Machine-learning estimates for materials that may not exist (not simulated directly)

Formula	Space group	Functional	Splitting of the top two valence bands [eV]
Sn<sub>2</sub>HfO<sub>6</sub>	#136	ML-r²SCAN	0.301
Cd<sub>5</sub>TeO<sub>4</sub>	#156	ML-r2SCAN+rVV10	0.004
AgVF6	P42/mcm	ML-r²SCAN	0.000
SrFCl	C2/m	ML-r2SCAN+rVV10	0.065
BeKCsBr<sub>4</sub>	#12	ML-r2SCAN+rVV10	0.025
Rb2PdI2Cl4	C2/m	ML-r2SCAN+rVV10	0.107
AlGaSe3	C2/m	ML-r2SCAN+rVV10	0.165
ZrGe<sub>3</sub>Xe<sub>2</sub>F<sub>28</sub>	#156	ML-r2SCAN+rVV10	0.000
PtGe<sub>15</sub>O<sub>32</sub>	#5	ML-r²SCAN	0.119
Pd<sub>3</sub>SnO<sub>8</sub>	#71	ML-r²SCAN	0.258
MgCo<sub>2</sub>S<sub>4</sub>	#166	ML-r2SCAN+rVV10	0.050
RaPH	#160	ML-r2SCAN+rVV10	0.014
Be<sub>2</sub>SrNa<sub>2</sub>H<sub>8</sub>	#166	ML-r²SCAN	0.375
NaKMg2P2	P4mm	ML-r2SCAN+rVV10	0.000
In<sub>5</sub>KSe<sub>8</sub>	#12	ML-r²SCAN	0.043
VScLaPO<sub>8</sub>	#2	ML-r²SCAN	0.023